crystal	space group	system	method	remark	defect's formation energy in mid-gap, under the growth that favours it [eV]
orthorhombic BaCuAs	Ibam	V_Ba	an ML model of the study of a defect (r2SCAN, against HSE06's band edges, with one trapped carrier's self-interaction removed)	further charges may be stable	0.77
tetragonal yttrium orthovanadate	I4_1/a	Co_Y	an ML model of the study of a defect (r2SCAN, against HSE06's band edges)	further charges may be stable	1.66